We used a machine-learned model to estimate what the named method would give for every value below; these are not calculations or measurements. Some random noise has been added.

Question: For a pair of adjacent defects in Ge (Fd-3m) comprising interstitial Mo and interstitial Pd, what is the neutral-state binding energy in ML-HSE06? Answer: 0.7 eV.
ML-HSE06 pair stabilization energy (energy saved by combining two neutral defects into a neutral complex) for germanium containing Zn on a host lattice site and Re on the Ge sublattice as nearest neighbours: about 0.10 eV.
For the neutral binding energy (referenced to the two isolated neutral defects, positive if pairing is favoured) of a complex of an interstitial Mn atom and the S interstitial at nearest-neighbour separation in Si (Fd-3m), ML-HSE06 yields 1.2 eV.
ML-HSE06 predicts the sequential binding energy (energy with which the preformed neutral cluster holds one further neutral interstitial) for the defect in germanium made by adding one Ru atom in an interstitial position to a dopant-vacancy complex of composition Sn3V to be 2.7 eV.
With ML-HSE06, the total binding energy for the vacancy-centred MgGaV cluster in Si (Fd-3m) (remark: all defects neutral) is 4.1 eV.
In this work, the stepwise interstitial binding energy for germanium containing Na at an interstitial site attached to a complex of one vacancy and two Al on adjoining lattice sites (remark: all defects neutral) at the ML-HSE06 level is 1.1 eV.
The value we adopt for the ML-HSE06 binding energy (neutral pair relative to its separate neutral parts, positive if bound) of Cu substituting for Si and vanadium on the Ge sublattice side by side in SiGe (F-43m) is 1.6 eV.
According to ML-HSE06, the neutral-pair binding energy (positive when the pair is more stable than its separate neutral parts) for the Sn-on-Ge substitution directly beside Y occupying one Ge site in SiGe (F-43m) equals 0.28 eV.
Turning to the first-neighbour pair formed by Ta at a site normally held by Si and interstitial Ru in SiGe, ordered as zinc blende (the real alloy is random), the ML-HSE06 neutral-pair binding energy (positive when the pair is more stable than its separate neutral parts) amounts to 1.8 eV.
